Surrogate-model predictions for possibly hypothetical materials (not calculations):

[ML-r2SCAN+rVV10 shifted to the HSE06 gap] C₁₆H₁₁SnNb₄O₃ (space group P1̄): direct absorption edge (α = 1 μm⁻¹) = 1.85 eV
[ML-r2SCAN shifted to the HSE06 gap] Zr3GeO8 (space group Immm): direct absorption edge (α = 1 μm⁻¹) = 5.62 eV
[ML-r2SCAN+rVV10 shifted to the HSE06 gap] Fe₅SrO₉ (space group P1): direct absorption edge (α = 1 μm⁻¹) = 1.76 eV
[ML-r2SCAN shifted to the HSE06 gap + spin-orbit coupling] Sn₂AlBiS₅ (space group Cmc2₁): direct absorption edge (α = 1 μm⁻¹) = 1.47 eV
[ML-r2SCAN shifted to the HSE06 gap] pyrochlore Pt₂Y₂O₇: direct absorption edge (α = 1 μm⁻¹) = 3.72 eV
[ML-r2SCAN shifted to the HSE06 gap] BeCl₂ (space group P2₁/c): direct absorption edge (α = 1 μm⁻¹) = 7.82 eV
[ML-r2SCAN shifted to the HSE06 gap] CdK₂P₂O₇ (space group P2₁/c): direct absorption edge (α = 1 μm⁻¹) = 6.37 eV
[ML-r2SCAN+U+rVV10 shifted to the HSE06 gap] NiFe₂TlCl₈ (space group Cm): direct absorption edge (α = 1 μm⁻¹) = 1.75 eV
[ML-r2SCAN+rVV10 shifted to the HSE06 gap] Ag₃Ga₂InLa₆Te₅S₁₀ (space group Cmc2₁): direct absorption edge (α = 1 μm⁻¹) = 2.03 eV
[ML-r2SCAN shifted to the HSE06 gap] PbZnAg₂S₄ (space group I4̄): direct absorption edge (α = 1 μm⁻¹) = 1.05 eV
[ML-r2SCAN+rVV10 shifted to the HSE06 gap] C₁₁H₁₃FO₂W (space group P2₁/c): direct absorption edge (α = 1 μm⁻¹) = 3.47 eV
[ML-r2SCAN+rVV10 shifted to the HSE06 gap] CaYAuTe3 (space group Pnma): direct absorption edge (α = 1 μm⁻¹) = 1.44 eV
[ML-r2SCAN shifted to the HSE06 gap] AgSrSF (space group P4/nmm): direct absorption edge (α = 1 μm⁻¹) = 2.35 eV
[ML-r2SCAN shifted to the HSE06 gap] Ce₂CaAsN₅ (space group P1̄): direct absorption edge (α = 1 μm⁻¹) = 2.22 eV
[ML-r2SCAN shifted to the HSE06 gap] AgAl5S8 (space group F-43m): direct absorption edge (α = 1 μm⁻¹) = 2.83 eV
[ML-r2SCAN shifted to the HSE06 gap] Sr6YCo(BO3)6 (space group R-3): direct absorption edge (α = 1 μm⁻¹) = 4.38 eV
[ML-r2SCAN shifted to the HSE06 gap] U₃BaK₄O₁₂ (space group Im3̄m): direct absorption edge (α = 1 μm⁻¹) = 4.24 eV
[ML-r2SCAN+rVV10 shifted to the HSE06 gap] Au₃MnY₃Sr₃Se₉S (space group Cmm2): direct absorption edge (α = 1 μm⁻¹) = 1.90 eV
[ML-r2SCAN shifted to the HSE06 gap] PdScSbO₆ (space group P3̄1c): direct absorption edge (α = 1 μm⁻¹) = 3.60 eV
[ML-r2SCAN shifted to the HSE06 gap] Sn2O(SbO4)2 (space group P-1): direct absorption edge (α = 1 μm⁻¹) = 3.08 eV
[ML-r2SCAN shifted to the HSE06 gap] Ti₃Na₂H₄F₂₄ (space group P3₂): direct absorption edge (α = 1 μm⁻¹) = 6.16 eV
[ML-r2SCAN+U shifted to the HSE06 gap] SnMnBiCaO₆ (space group P1): direct absorption edge (α = 1 μm⁻¹) = 2.67 eV
[ML-r2SCAN+U shifted to the HSE06 gap] Ca4CrFe2PbO10 (space group Pnma): direct absorption edge (α = 1 μm⁻¹) = 2.81 eV
[ML-r2SCAN+rVV10 shifted to the HSE06 gap] UCaRb₂Se₄ (space group P2/m): direct absorption edge (α = 1 μm⁻¹) = 2.66 eV